Surrogate-model predictions

wurtzite beryllia [#186], beryllium-site titanium neighboring beryllium-site hafnium / ML-predicted HSE (remark: shallow levels aren't counted) / (3+/4+) charge transition level below the CBM: 6.88 eV
rock-salt tantalum monocarbide, vacancy-assisted diffusion of substitutional calcium on tantalum sites / ML-estimated r²SCAN / migration barrier: 4.72 eV
monoclinic hafnium dioxide [#14], vacancy on the oxygen sublattice neighboring oxygen-site selenium / ML-HSE / pairing energy (isolated defects minus complex) for Se(O) (q = 0) + V(O) (q = 0) → (Se(O)–V(O)) (q = 0): 0.66 eV
beta-gallia, gallium-site lanthanum neighboring gallium-site aluminum / estimated HSE / pairing energy (isolated defects minus complex) for Al(Ga) (q = 0) + La(Ga) (q = 0) → (Al(Ga)–La(Ga)) (q = 0): 0.06 eV